Learned estimates of DFT results for materials that may not exist (not calculations).

With ML-r2SCAN+rVV10, we obtain for the cubic NbC (100)/tetragonal MnPt (101) interface (remark: this method failed a lab check) a W_sep of 2.5 J m-2.
Calculations on the orthorhombic RuAs2 (001)/monoclinic ZnSiO3 (010) interface with ML-r2SCAN+rVV10 (remark: this method failed a lab check) yield a W_sep of 1.1 J m-2.
Calculations on the cubic Bi2Ru2O7 (111)/orthorhombic Rb2PtS2 (001) interface, lattice match 2 with ML-r2SCAN+rVV10 (remark: this method failed a lab check) yield a W_sep of 0.7 J m-2.
With ML-r2SCAN+rVV10, we obtain for the orthorhombic Si2N2O (110)/cubic InP (110) interface, lattice match 2 (remark: this method failed a lab check) a W_sep of 1.0 J m-2.